Machine-learning estimates for materials that may not exist (not simulated directly):

Crystal, Symmetry, Theory, Formation energy [eV atom⁻¹]
Rh₈In₆Zn₂Ba₁₃, P3̄, ML-r²SCAN+rVV10, -0.40